Properties predicted by machine learning for known or invented materials (not calculations).

Calculations on Ba2Mg3Al6Ga12Pt6 (P321, no. 150) with ML-DFT (r2SCAN) yield a bulk resistivity at room temperature of 25.9 μΩ-cm. With ML-DFT (r2SCAN), we obtain for Zr4GaC2 (Cmcm, no. 63) a bulk resistivity at room temperature of 38.7 μΩ-cm.